NiZnP2S6 [#4] / ML-DD-RSH-CAM with spin-orbit coupling / estimated band gap: 3.35 eV
Be2InNbN4 [I-42m] / ML-HSE06 / estimated band gap: 3.48 eV
Y4Co2AsAu [#1] / ML-HSE06 / estimated band gap: 0.00 eV
VPdRbS4 [#140] / ML-HSE06 / estimated band gap: 2.21 eV
Ca2IBr3 [#164] / ML-HSE06 / estimated band gap: 5.15 eV
AlSbSe4·H2Se [P-1] / ML-HSE06 / estimated band gap: 1.83 eV
TlCdInCl6 [Cm] / ML-HSE06 / estimated band gap: 4.42 eV
YTlRbF6 [#15] / ML-HSE06 / estimated band gap: 3.49 eV
Si3H9N9O2 [#4] / ML-HSE06 / estimated band gap: 6.20 eV
AmReH9 [P63/mmc] / ML-HSE06 / estimated band gap: 0.54 eV
Rb3Sb2Br9 [P-3m1] / ML-HSE06 with spin-orbit coupling / estimated band gap: 2.08 eV
CuNi4Co [#123] / ML-HSE06 / estimated band gap: 0.00 eV